| Formula | Symmetry | Method | Result |
|---|---|---|---|
| tetragonal Ba7SnAs2O2 | I4/mmm | ML-r2SCAN+rVV10 | ratio of bulk modulus to shear modulus 1.8 |
| La2Sc4ZnAl3 | P-4m2 | ML-r2SCAN meta-GGA | interband ε_2 at 3 eV 11 |